Estimates for ideal, clean interfaces

BeTe(100)/MnSe(100)
functional: surrogate r²SCAN+rVV10
work per unit area to separate the interface into two free surfaces: 0.97 J m-2

hexagonal C(0001)/LiGa(111)
functional: surrogate r²SCAN+rVV10
work per unit area to separate the interface into two free surfaces: 0.51 J m-2

InBi(001)/Ge2As2Te5(0001)
functional: surrogate r²SCAN+rVV10
remark: this method failed a lab check: work of separation
work per unit area to separate the interface into two free surfaces: 0.31 J m-2

LiZn(100)/Pd(100)
functional: surrogate r²SCAN+rVV10
work per unit area to separate the interface into two free surfaces: 3.52 J m-2

RuO2(101)/InGaN2(100) [wurtzite (11-20)]
functional: surrogate r²SCAN+rVV10
remark: this method failed a lab check: work of separation
work per unit area to separate the interface into two free surfaces: 1.81 J m-2

film of W(110) on SnO2(110)
functional: surrogate r²SCAN+rVV10
remark: this method failed a lab check: a work of adhesion's change between two substrates
reversible work per unit area to separate the interface into two free surfaces: 2.48 J m-2

CeO2(111)/CaCd2As2(0001)
functional: surrogate r²SCAN+rVV10
work per unit area to separate the interface into two free surfaces: 0.65 J m-2

Cu(111)/CuGaO2(11-20)
functional: surrogate r²SCAN+rVV10
remark: this method failed a lab check: work of separation
work per unit area to separate the interface into two free surfaces: 1.63 J m-2

WB2(0001)/NaLuS2(0001)
functional: surrogate r²SCAN+rVV10
remark: this method failed a lab check: work of separation
work per unit area to separate the interface into two free surfaces: 0.63 J m-2

TiAl(110)/ZrB2(10-11)
functional: surrogate r²SCAN+rVV10
work per unit area to separate the interface into two free surfaces: 3.18 J m-2

P-62m Pd2Ge(11-21) on P63mc MoN(11-20)
functional: surrogate r²SCAN+rVV10
work per unit area to separate the interface into two free surfaces: 2.67 J m-2

V6Si5(011)/Pt2Ge3(100)
functional: surrogate r²SCAN+rVV10
work per unit area to separate the interface into two free surfaces: 3.05 J m-2

NbAs2(20-1)/NiTe2(0001)
functional: surrogate r²SCAN+rVV10
work per unit area to separate the interface into two free surfaces: 0.83 J m-2

CoB(110)/RbHoS2(10-14)
functional: surrogate r²SCAN+rVV10
remark: this method failed a lab check: work of separation
work per unit area to separate the interface into two free surfaces: 1.4 J m-2

Pd2B(101)/Rh2O3(100)
functional: surrogate r²SCAN+rVV10
remark: this method failed a lab check: work of separation
work per unit area to separate the interface into two free surfaces: 2.63 J m-2

SiC(100) (F-43m)/YInO3(10-10)
functional: surrogate r²SCAN+rVV10
work per unit area to separate the interface into two free surfaces: 4.18 J m-2

Tm2O2S(0001)/Sb2Te3(0001)
functional: surrogate r²SCAN+rVV10
work per unit area to separate the interface into two free surfaces: 0.32 J m-2

Tl(0001) on HfSi2(111) (C49 structure)
functional: surrogate r²SCAN+rVV10
remark: this method has passed no lab check, and failed one on pairs that react
reversible work per unit area to separate the interface into two free surfaces: 1.24 J m-2

Ir(111)/La4O4Se3(110)
functional: surrogate r²SCAN+rVV10
remark: this method failed a lab check: work of separation
work per unit area to separate the interface into two free surfaces: 1.79 J m-2

Fm-3m Th(111) on Fm-3m ThO2(111)
functional: surrogate r²SCAN+rVV10
remark: this method failed a lab check: work of separation
work per unit area to separate the interface into two free surfaces: 1.24 J m-2

ZrRu(110)/Mo2N(001)
functional: surrogate r²SCAN+rVV10
work per unit area to separate the interface into two free surfaces: 3.79 J m-2

P63/mmc Ti3SiC2(0001) on Fm-3m PbTe(100)
functional: surrogate r²SCAN+rVV10
remark: this method failed a lab check: work of separation
work per unit area to separate the interface into two free surfaces: 2.56 J m-2

SiC(111)B (F-43m)/hexagonal GaN(0001)A
functional: surrogate r²SCAN+rVV10
work per unit area to separate the interface into two free surfaces: 6.43 J m-2

film of Bi(0001) on IrO2(100)
functional: surrogate r²SCAN+rVV10
remark: this method has passed no lab check, and failed one on pairs that react
reversible work per unit area to separate the interface into two free surfaces: 1.3 J m-2